Surrogate-model predictions for possibly hypothetical materials (not calculations):

| formula | space group | case | method | remark | result |
|---|---|---|---|---|---|
| Mg5Al3Ag5Au9 | Immm | - | ML-r²SCAN | - | shear modulus 27.9 GPa |
| zinc tetraborate | Pmn2_1, #31 | point defect Vac_B, at the chemical potential limit most favorable to the defect | ML-r2SCAN with HSE06 band edges | further charges may be stable | formation energy with Fermi level in mid gap 1.00 eV |
| (100) Sb2O(TeO3)2 surface | Imm2, #44 | - | ML-r2SCAN+rVV10 | - | ionization energy 5.66 eV |
| (30-31) Pt2Se surface | P6_3/mmc, #194 | - | ML-r²SCAN | - | adsorption energy of H2O by r2SCAN -0.39 eV |
| (111) Sr3AgO4 surface | P4/mmm, #123 | - | ML-r²SCAN | - | work function 3.31 eV |
| a-Al2O3 with a crystalline Nb3Ru overlayer | - | - | ML-r²SCAN | a learned potential made the glass; this method failed a lab check | effective work function 4.10 eV |
| Na3YSc2S6 | C2/m, #12 | point defect S_Sc, at the chemical potential limit most favorable to the defect | ML-r2SCAN with HSE06 band edges | further charges may be stable | formation energy with Fermi level in mid gap 2.20 eV |
| glassy Al–La–O–N (36.1 at.% Al, 10.8 at.% La, 18.6 at.% O and 34.5 at.% N) | - | - | ML-r2SCAN+rVV10 | a learned potential made the glass | formation energy -2.07 eV/atom |
| a-HfO2 with a crystalline Ta3ScN4 overlayer, interfacial oxygen 7 nm⁻² | - | - | ML-r²SCAN | a learned potential made the glass; this method failed a lab check | effective work function 4.64 eV |
| interface between Al(111) and CaO(001) | - | - | ML-r2SCAN+rVV10 | this method failed a lab check | work of separation 0.83 J/m² |
| RbAu4Pb4 | P42/nmc | - | ML-r2SCAN+rVV10 | - | energy of formation -0.15 eV/atom |
| MgWS4 | Pbcn | - | ML-r²SCAN | - | energy of formation -0.85 eV/atom |
| glassy AsTeSe (atomic ratio As:Te:Se = 14:63:23) | - | - | ML-r2SCAN+rVV10 | a learned potential made the glass | formation energy 0.09 eV/atom |
| (103) TbY2As2 surface | I4/mmm, #139 | - | ML-r²SCAN | - | surface energy 0.93 J/m2 |
| Mg2ZnAs2 | I4_1/acd, #142 | - | ML-HSE | - | predicted band gap 1.43 eV |
| Ba2Hf3Cu4O12 | R3, #146 | - | ML-r2SCAN and HSE06 | - | static permittivity 23.0 |
| Ba3CdCo2O6 | Pnma, #62 | - | ML-r2SCAN+U | - | mean electron mass 0.61 m_e |
| Ge5Si3O16 | Cmmm | - | ML-HSE | without LO-TO splitting | top optical phonon 938 cm-1 |
| TiCu2Al/Ga2AsP(001) Schottky contact | - | - | ML-r²SCAN | - | interface energy 0.84 J/m² |
| Fr3CsPu4H14 | R32 | - | ML-r2SCAN+U | - | energy of formation -0.44 eV/atom |
| glassy Al25.4Zr7.3Y5.8O61.5 | - | - | ML-r2SCAN with HSE06's shift | a learned potential made the glass; this method failed a lab check | predicted Tauc gap 5.61 eV |
| Ti3Mo on amorphous HfSiO4 | - | - | ML-r²SCAN | a learned potential made the glass; this method failed a lab check | effective work function 3.97 eV |
| Sc4HfP5 | Immm | (110) surface | ML-r2SCAN+rVV10 | - | work function 3.99 eV |
| single-layer WSe2/Cu(100) interface | - | - | ML-r2SCAN+rVV10 with HSE06 band edges | this method failed a lab check | electron barrier 0.71 eV |
| crystalline WAlC2 on amorphous Al2O3 with 4.5 O/nm² between them | - | - | ML-r²SCAN | a learned potential made the glass | unrelaxed work of separation 2.49 J/m² |
| ordered Hg0.125Zn1.875TaN3 | P1, #1 | - | ML-HSE | - | predicted band gap 3.28 eV |
| Tl in Ag at 550 K | - | - | ML-r²SCAN | - | free energy of segregation to grain boundaries -0.25 eV |
| AgHg7 | I4/mmm | (116) surface | ML-r²SCAN | - | work function 4.18 eV |
| (0001) Ti14W4B4C17 surface | R-3m, #166 | - | ML-GGA-PBEsol | - | surface energy 1.07 J/m2 |
| VNi2/CdS(10-10) Schottky contact | - | - | ML-r2SCAN with HSE06 band edges | this method failed a lab check | electron barrier 0.15 eV |
| (010) ordered AgGa0.5Al0.5Te2 surface | Pc, #7 | - | ML-r²SCAN | - | surface energy 0.24 J/m2 |
| (110) Zr8N9 surface | I-42d, #122 | - | ML-r²SCAN | - | work function 2.34 eV |